AgCs3H4 in Pmn21 was studied in ML-r2SCAN meta-GGA, where its mean electron effective mass equals 0.75 electron masses.
RbNa3Al3InS8 in P21 (temperature: 300) was studied in ML-r²SCAN+rVV10, where its mean lattice thermal conductivity with one isotope of each element at 300 K by the Boltzmann equation in r2SCAN equals 0.70 W/(m K).
Within ML-r2SCAN meta-GGA, Sc2OSe2 in P21/c is found to have an electronic permittivity by r2SCAN of 8.1.
Within ML-r2SCAN meta-GGA, Pt3Y7 in P63mc is found to have a shear modulus of 18.8 GPa.